Please note that all values here are machine-learned estimates of the indicated method's results, not actual calculations or measurements. Some random noise has been added.

For the H-Al pair (H_Ge–Al_Si) in zinc blende SiGe (ordered arrangement of the alloy atoms), the complex binding energy (neutral defects, positive means attraction) at the estimated HSE06 level of theory is about 1.5 eV.
The short answer is that the estimated HSE06 binding energy of the complex for neutral defects (energy released on pairing) for a Mg(Si)-Y(Ge) pair in zinc-blende SiGe (long-range-ordered alloy) is about 2.3 eV.
Estimated HSE06 predicts the binding energy (positive means attraction) for neutral defects for the Fe-Na pair (Fe_Si–Na_Si) in zinc-blende Si0.5Ge0.5 (chemically ordered alloy) to be 0.9 eV.
As for a cluster of three In and one Te substituted next to a vacancy in diamond-cubic germanium, the total binding energy (fully separated minus clustered, neutral charge states throughout) with estimated HSE06 comes out at about 5.14 eV.
What does estimated HSE06 give for the interstitial binding energy (relative to the existing neutral cluster and a distant neutral interstitial, positive if bound) of an extra Zn atom between lattice sites attached to a complex of one vacancy and four In on adjoining lattice sites in silicon? about 1.7 eV.
The estimated HSE06 prediction for the complex binding energy (neutral pair from neutral constituents, energy released on pairing) of As on Si's site next to Ta on Si's site in zinc-blende SiGe (F-43m, an ordered alloy) is 0.59 eV.
